Fr3FeS3 (Cmce) / ML-HSE06 / predicted bandgap 2.67 eV
SnGe8S12(10-11) surface (P312) / ML-r2SCAN+rVV10 / valence band maximum below the vacuum level 5.53 eV
Li2SeCl6 (R-3) / ML-r2SCAN+rVV10 / Tr(κL)/3 of the isotopically pure material at 300 K (BTE, r2SCAN functional) 1.39 W/(m K)
Cu3TiS4 (P-43m) / ML-HSE06 / predicted bandgap 0.00 eV